Surrogate-model predictions

B₆As (0001) (R-3m) with a SnS₂ (0001) (P-3m1) overlayer was studied in estimated r2SCAN+rVV10, where its work of interfacial separation equals 1.88 J m-2. Within estimated r2SCAN+rVV10, the AgMg (110)/PdCoO₂ (01−11) interface (remark: this method has passed no lab check, and failed one on pairs that react) is found to have a work of separation (WoS) of 2.56 J m-2. Ta₃B₂ (110) (P4/mbm) with a Co₂B (101) (I4/mcm) overlayer was studied in estimated r2SCAN+rVV10, where its work of interfacial separation equals 4.91 J m-2. YSb (100) (Fm-3m) with a Co (111) (Fm-3m) overlayer was studied in estimated r2SCAN+rVV10, where its work of interfacial separation equals 2.35 J m-2. Within estimated r2SCAN+rVV10, AgLaOS (001) (P4/nmm) with a SiSe₂ (110) (Ibam) overlayer is found to have a work of interfacial separation of 0.52 J m-2. ZrRu (110) (Pm-3m) with a Ta₅B₆ (010) (Cmmm) overlayer was studied in estimated r2SCAN+rVV10, where its work of interfacial separation equals 5.37 J m-2. CuAl₂ (110) (I4/mcm) with an Al (110) (Fm-3m) overlayer was studied in estimated r2SCAN+rVV10, where its work of interfacial separation equals 1.86 J m-2. the K (110)/MoO₂ (100) interface was studied in estimated r2SCAN+rVV10 (remark: this method has passed no lab check, and failed one on pairs that react), where its work of separation (WoS) equals 1.05 J m-2. Within estimated r2SCAN+rVV10, Pm-3m RuAl(110) on Pmn21 Te2SO7(010) (remark: this method failed a lab check: work of separation) is found to have a work of interfacial separation of 0.53 J m-2. P4/mmm FeNi(100) on Fm-3m TiN(100) was studied in estimated r2SCAN+rVV10, where its work of interfacial separation equals 2.28 J m-2. R32 Ni3S2(10-11) on Pa-3 RuTe2(100) was studied in estimated r2SCAN+rVV10 (remark: this method failed a lab check: work of separation), where its work of interfacial separation equals 0.84 J m-2. Within estimated r2SCAN+rVV10, P21/m Nb2Se3(10-1) on P63/m Nb3Se4(10-10) is found to have a work of interfacial separation of 1.57 J m-2.